Predictions of a model fitted to DFT for possibly hypothetical materials (not calculations).

- CaMgNi [Pnma], (100) surface: an ML model of the study of adsorption in HSE06+D4 (starting from r²SCAN's structures) ΔE_ads(CO) at the HSE06-D4 level -1.99 eV
- TiTaAl intermetallic [No. 38], (100) surface plane: ML-RPBE DFT-RPBE OH adsorption energy -1.53 eV
- SrAg2Zn9 intermetallic [No. 166], (11-23) surface plane: ML-RPBE hydrogen adsorption energy calculated with the RPBE functional -0.05 eV
- calcium magnesium rhodium antimonide (Ca2MgRh4Sb3) [No. 115], (114) surface plane: an ML model of the study of adsorption in HSE06 (starting from r²SCAN's structures) energy of adsorption of CH3 from the Heyd–Scuseria–Ernzerhof (HSE06) functional 0.57 eV
- lanthanum palladium silicide (La2PdSi2) [No. 12], (310) surface plane: an ML model of the study of adsorption in HSE06+D4 (starting from r²SCAN's structures) energy change on hydrogen adsorption using the HSE06 hybrid functional with Grimme's D4 dispersion -0.80 eV
- Y2InSn3 intermetallic [No. 65], (151) surface plane: an ML model of the study of adsorption in HSE06 (starting from r²SCAN+rVV10's structures) energy of adsorption of HCOO from the Heyd–Scuseria–Ernzerhof (HSE06) functional -2.86 eV
- chromium vanadium tungsten oxide (CrVWO7) [No. 2], (101) surface plane: ML-RPBE hydrogen adsorption energy calculated with the RPBE functional -0.36 eV
- Sc4VSi3 [I4/mcm], (101) surface: an ML model of the study of adsorption in HSE06 (starting from r²SCAN's structures) energy of adsorption of CO from the Heyd–Scuseria–Ernzerhof (HSE06) functional -2.93 eV
- Hf10Fe3SiN7 [C2/m], (151) surface: ML-r2SCAN ΔE_H* (r2SCAN) -0.98 eV
- Sr3Ta2P2Se4 [No. 139], (110) surface plane: an ML model of the study of adsorption in HSE06 (starting from r²SCAN's structures) HSE06 ΔE_ads(H) -0.28 eV
- CaCo2Sn4 intermetallic [No. 139], (112) surface plane: ML-r2SCAN ΔE_O* (r2SCAN) -0.46 eV
- In4SbTe3 [No. 139], (100) surface plane: ML-BEEF-vdW, on RPBE's structures E_ads(H) from BEEF-vdW 0.45 eV
- zirconium vanadium carbide (Zr3V3C) [No. 227], (111) surface plane: ML-r2SCAN ΔE_S* (r2SCAN) -3.88 eV
- gold oxide (AuO) [No. 225], (111) surface plane: ML-r2SCAN DFT-r2SCAN NH2 adsorption energy -0.12 eV
- magnesium beryllium oxide (MgBe2O3) [No. 9], (11-2) surface plane: an ML model of the study of adsorption in HSE06+D4 (starting from r²SCAN's structures) energy change on oxygen adsorption using the HSE06 hybrid functional with Grimme's D4 dispersion 2.23 eV
- Y2Ni4IrGa3 intermetallic [No. 115], (113) surface plane: ML-RPBE nitrogen adsorption energy calculated with the RPBE functional -0.49 eV
- Cu6GeSi [P4/mmm], (101) surface: an ML model of the study of adsorption in HSE06+D4 (starting from r²SCAN's structures) ΔE_ads(OH) at the HSE06-D4 level -0.36 eV
- ZrTiNb3Ga3Cu2Ag6 [No. 6], (013) surface plane: an ML model of the study of adsorption in HSE06 (starting from r²SCAN's structures) HSE06 ΔE_ads(H) -0.91 eV
- Y2Au4InAl3 intermetallic [No. 115], (100) surface plane: ML-r2SCAN ΔE_O* (r2SCAN) -2.31 eV
- Sc2Mn7 intermetallic [No. 1], (010) surface plane: ML-RPBE DFT-RPBE CO adsorption energy -2.17 eV
- zinc silicon diarsenide [No. 122], (110) surface plane: ML-r2SCAN ΔE_H* (r2SCAN) -0.09 eV
- scandium platinum gold carbide (Sc6PtAuC8) [No. 197], (110) surface plane: ML-r2SCAN ΔE_N* (r2SCAN) -1.68 eV
- YbNiGa2 [Cmcm], (100) surface: an ML model of the study of adsorption in HSE06+D4 (starting from r²SCAN's structures) energy change on sulfur adsorption using the HSE06 hybrid functional with Grimme's D4 dispersion -2.74 eV
- yttrium molybdenum nitride (Y3Mo2N6) [No. 139], (101) surface plane: ML-RPBE hydrogen adsorption energy calculated with the RPBE functional -0.78 eV
- Pd2PTe2 [No. 194], (11-20) surface plane: ML-RPBE nitrogen adsorption energy calculated with the RPBE functional 0.98 eV
- tantalum copper phosphide (Ta3CuP7) [No. 62], (112) surface plane: ML-BEEF-vdW, on RPBE's structures E_ads(C) from BEEF-vdW 2.67 eV
- Mg2Ni6BC [Fm-3m], (100) surface: ML-r2SCAN ΔE_C* (r2SCAN) 1.66 eV
- Sn2Pt3 intermetallic [No. 71], (110) surface plane: ML-r2SCAN DFT-r2SCAN OH adsorption energy 0.20 eV
- iron aluminum silicide (Fe2Al2Si3) [No. 194], (10-10) surface plane: ML-RPBE sulfur adsorption energy calculated with the RPBE functional -1.47 eV
- iridium zinc silicide (Ir4Zn3Si) [No. 139], (114) surface plane: ML-r2SCAN DFT-r2SCAN OH adsorption energy -0.21 eV
- Sc3Ni6Ga2 intermetallic [No. 229], (110) surface plane: ML-RPBE hydrogen adsorption energy calculated with the RPBE functional -0.92 eV
- AlV7InRu5RhAu3 [P-1], (100) surface: an ML model of the study of adsorption in HSE06 (starting from r²SCAN's structures) energy of adsorption of CO from the Heyd–Scuseria–Ernzerhof (HSE06) functional -1.48 eV